compound  functional  remark  electron barrier [eV]
Ta₀.₈Ti₀.₂O₂.₄/GaN interface  ML-r2SCAN with hybrid band edges  a learned potential made the glass; this method failed a lab check  1.10
Y₀.₇Ga₀.₃O₁.₅/GaN interface  ML-r2SCAN with hybrid band edges  a learned potential made the glass; this method failed a lab check  1.18
Be₀.₆La₀.₄O₁.₀₃N₀.₁₁/GaN interface  ML-r2SCAN with hybrid band edges  a learned potential made the glass; this method failed a lab check  1.75
amorphous Cu0.7Sr0.3O1 on GaN  ML-r2SCAN with hybrid band edges  a learned potential made the glass; this method failed a lab check  0.66